Estimates, from a fitted model

# ML-estimated energy gap [electron volts]; ML-estimated modulus of rigidity [gigapascals]; ML-estimated dielectric constant; ML-estimated room-temperature thermal conductivity [W/(m K)]; ML-estimated Debye temperature Θ_D [K]
AgGdO₂ is 3.64, 31.1, 11, 4.71, 257
Na₀.₁₃K₀.₈₇AsSe₂ is 1.91, 9.1, 13, 0.79, 163
Ca3CrCl2O5 is 2.35, 21.0, 7.6, 2.13, 333
Ba₂GdBiSe₅ is 1.60, 22.5, 26, 0.60, 192
BaNa₂N₁₂ is 4.49, 13.1, 6.5, 1.78, 285
Ga₀.₈₅Zn₀.₁₅N is 3.15, 108, 10, 34.1, 598
BaCdGeS4 is 3.31, 17.6, 10, 1.09, 227
Gd₃ONTe₂ is 1.67, 33.2, 19, 1.65, 221
AgSn0.39Bi0.61Te2 [Fm-3m] is 0.25, 16.7, 61, 0.389, 151
O0.1S0.9 is 2.67, 6.2, 5.6, 1.65, 190
Tl₃Sb₂I₉ is 1.92, 7.6, 24, 0.336, 106
Bi₂Te₀.₆₆S₂.₃₄ is 0.41, 19.3, 90, 0.81, 186
HfSeS [C2/m] is 1.46, 25.3, 27, 5.6, 208
Al₅Zn₄HgTe₁₂ is 2.08, 19.7, 11, 1.64, 200
CdSiN₂ is 3.15, 92, 11, 14.3, 556
CsTa3FeMoO12 is 2.06, 53, 31, 1.75, 356
Si₀.₈₅O₀.₁₅ is 1.07, 57, 12, 11.1, 545
In0.8Ga0.2P [F-43m] is 1.63, 36.9, 12, 15.8, 322
Na2ZrF2(SeO3)2 is 4.73, 23.3, 10, 1.29, 320
Al₀.₈₈B₀.₁₂N is 5.83, 130, 10, 11.2, 937
TiNO is 1.67, 99, 28, 7.2, 665
Cu(BrO3)2 is 2.82, 14.9, 6.7, 2.11, 239
CuBi0.4B1.6O4 is 2.51, 41.4, 10, 3.31, 440
Bi₂Se₂.₈₈S₀.₁₂ is 0.52, 18.8, 90, 0.81, 174
SeF₂ is 3.63, 8.8, 5.6, 1.59, 178
La₂O₂.₈S₀.₂ [P3̄m1] is 4.71, 49.3, 20, 3.41, 368
Cs₄Sr₀.₉₅Ca₀.₀₅Sn₃Se₉ is 2.06, 9.2, 10, 0.372, 136
Pt₀.₉₈Pd₀.₀₂Se₂ is 0.94, 28.9, 21, 5.01, 205
Ga₁.₉₅Cu₀.₀₁S₂.₉₉ is 2.91, 25.3, 9, 3.02, 313
Mo₀.₉Te₀.₁Sn₂O₆ is 1.90, 78, 24, 7.5, 486
La₀.₆Sc₀.₄H₃ is 2.02, 47.0, 23, 3.99, 461
Na1.95Ag0.05ZnSn2S6 is 2.82, 11.3, 9, 1.24, 213